Surrogate-model predictions

Formula, Functional, Remark, Work of separation [J/m^2]
I-42d AgAlTe2(110) on P42/mnm ZnF2(101), estimated r2SCAN+rVV10, -, 0.7
trigonal MgBr2(0001)/monoclinic Ga2O3(100), estimated r2SCAN+rVV10, -, 0.23
ilmenite-type CaSnO3(0001)/orthorhombic OsAs2(010), estimated r2SCAN+rVV10, -, 0.46
Ni(111) on TeO2(101) (paratellurite structure), estimated r2SCAN+rVV10, this method failed a lab check: a work of adhesion's change between two substrates, 1.36